formula  symmetry  theory  hole mass [m_e]
barium fluorogermanate  #148  ML-r²SCAN+rVV10  8.8
Mg$_{4}$CrCN$_{6}$  #20  ML-r²SCAN+rVV10  2.27
PuMoO4  I41/a  ML-r²SCAN+U  6.1
Be$_{4}$CdHgTe$_{6}$  #33  ML-r²SCAN+rVV10  0.56